Estimated by a model fitted to DFT

When the B-C pair (B_{Ti}–C_{i}) in anatase titanium(IV) oxide (#141) is calculated with ML-predicted DFT-HSE06, the binding energy (positive if they attract) (between neutral defects) is 4.48 eV. When interstitial F paired with interstitial vanadium in germanium-I is calculated with ML-predicted DFT-HSE06, the binding energy (positive if they attract) (F_i(-1) + vanadium_i(+2) → F_i–vanadium_i(+1)) is 0.95 eV. We ran surrogate DFT-HSE06 on the Ru-C pair (Ru_{C}–C_{i}) in 4H-carborundum (#186) and found that its binding energy (positive if they attract) (Ru_C(+1) + C_i(0) → Ru_C–C_i(+1)) is 2.85 eV. When the C-O pair (C_{i}–O_{i}) in cubic zinc monoselenide is calculated with ML-estimated DFT-HSE06, the binding energy (positive if they attract) (C_i(+1) + O_i(0) → C_i–O_i(+1)) is 0.87 eV.